Machine-learning estimates, not calculations

surrogate HSE06 hybrid DFT run on α-quartz SiO2 (space group P3221), As on Si's site next to Re on Si's site finished: pair binding energy ((As_Si–Re_Si)^0 formed from As_Si^0 + Re_Si^0, energy released on pairing) = 1.86 eV
estimated HSE06 hybrid DFT run on tetragonal tin(II) oxide, Mo hopping between interstitial positions, q = +2 finished: migration barrier = 1.04 eV
ML-estimated HSE06 hybrid DFT run on β-trisilicon tetranitride (space group P6_3/m, No. 176), Al substituting for Si paired with Sr substituting for Si finished: pair binding energy (E_F at midgap, energy released on pairing) = -1.06 eV
ML-HSE06 hybrid DFT run on diamond cubic Si (space group Fd-3m), Se on Si's site next to interstitial Na (remark: shallow levels aren't counted) finished: (+1/+2) level relative to the valence band maximum = 0.21 eV
estimated r2SCAN meta-GGA run on zinc-blende ZnS, Al hopping between interstitial positions, q = +3 finished: migration barrier = 1.32 eV
ML-predicted r2SCAN meta-GGA run on tetragonal strontium titanium trioxide, Nb hopping between interstitial positions, q = +5 finished: migration barrier = 3.19 eV
surrogate HSE06 hybrid DFT run on α-aluminum(III) oxide, Ge substituting for Al paired with In substituting for Al finished: pair binding energy ((Ge_Al–In_Al)^-3 formed from Ge_Al^-1 + In_Al^-2, energy released on pairing) = 0.3 eV
ML-estimated HSE06 hybrid DFT run on β-gallium sesquioxide (space group C2/m, No. 12), C substituting for Ga paired with Sn substituting for Ga finished: pair binding energy ((C_Ga–Sn_Ga)^+3 formed from C_Ga^+2 + Sn_Ga^+1, energy released on pairing) = -0.52 eV
ML-estimated HSE06 hybrid DFT run on anatase titanium(IV) oxide (space group I4_1/amd, No. 141), Al substituting for Ti paired with Zn substituting for Ti finished: pair binding energy ((Al_Ti–Zn_Ti)^-1 formed from Al_Ti^-1 + Zn_Ti^0, energy released on pairing) = 0.45 eV
ML-predicted HSE06 hybrid DFT run on gallium mononitride (GaN), F substituting for N paired with Be in an interstitial position (remark: shallow levels aren't counted) finished: (+2/+4) level relative to the valence band maximum = 1.43 eV
ML-estimated HSE06 hybrid DFT run on c-diindium trioxide, Br substituting for O paired with the O vacancy (remark: shallow levels aren't counted) finished: (+2/+3) level's depth below the conduction band minimum = 0.34 eV
surrogate r2SCAN meta-GGA run on zinc-blende boron nitride, Cr hopping between interstitial positions, q = 0 finished: migration barrier = 2.23 eV
ML-estimated HSE06 hybrid DFT run on m-zirconium(IV) oxide, Li substituting for Zr paired with Ti substituting for Zr finished: pair binding energy ((Li_Zr–Ti_Zr)^0 formed from Li_Zr^0 + Ti_Zr^0, energy released on pairing) = 0.34 eV
ML-estimated HSE06 hybrid DFT run on aluminium nitride (AlN), Mn substituting for Al paired with Li in an interstitial position finished: pair binding energy ((Mn_Al–Li_i)^0 formed from Mn_Al^-1 + Li_i^+1, energy released on pairing) = 0.9 eV
surrogate HSE06 hybrid DFT run on monoclinic hafnium(IV) oxide (space group P2_1/c, No. 14), Se substituting for O paired with Ni in an interstitial position (remark: shallow levels aren't counted) finished: (+6/+8) level relative to the valence band maximum = 0.36 eV
estimated HSE06 hybrid DFT run on HfSiO4 (space group I41/amd), Si on Hf's site next to Zr on Si's site finished: pair binding energy ((Si_Hf–Zr_Si)^0 formed from Si_Hf^0 + Zr_Si^0, energy released on pairing) = 0.84 eV
surrogate HSE06 hybrid DFT run on germanium (Ge), N in an interstitial position paired with O in an interstitial position finished: pair binding energy ((N_i–O_i)^-1 formed from N_i^-1 + O_i^0, energy released on pairing) = 0.93 eV
ML-predicted HSE06 hybrid DFT run on wurtzite beryllium monoxide, N substituting for O paired with the O vacancy finished: pair binding energy ((N_O–V_O)^-1 formed from N_O^-1 + V_O^0, energy released on pairing) = 0.18 eV
surrogate HSE06 hybrid DFT run on carbon (C) (space group Fd-3m, No. 227), substitutional O dopant paired with a substitutional Zn dopant finished: pair binding energy ((O_C–Zn_C)^-1 formed from O_C^0 + Zn_C^-1, energy released on pairing) = 5.29 eV
ML-predicted HSE06 hybrid DFT run on molybdenite (moly disulfide) (space group P6_3/mmc, No. 194), Nb substituting for Mo paired with Sn substituting for Mo (remark: shallow levels aren't counted) finished: (−2/−1) level relative to the valence band maximum = 0.62 eV
ML-estimated HSE06 hybrid DFT run on zinc monoxide (ZnO), As substituting for O paired with a Zn self-interstitial (remark: shallow levels aren't counted) finished: (+2/+3) level relative to the valence band maximum = 0.02 eV
estimated HSE06 hybrid DFT run on indium monophosphide (InP), Nb substituting for In paired with the P vacancy finished: pair binding energy ((Nb_In–V_P)^+2 formed from Nb_In^+1 + V_P^+1, energy released on pairing) = 0.24 eV
ML-HSE06 hybrid DFT run on gallium(III) antimonide (GaSb), W hopping between interstitial positions, q = +2 finished: migration barrier = 1.12 eV
ML-predicted HSE06 hybrid DFT run on 3C-carborundum, Sn hopping between interstitial positions, q = +1 finished: migration barrier = 3.37 eV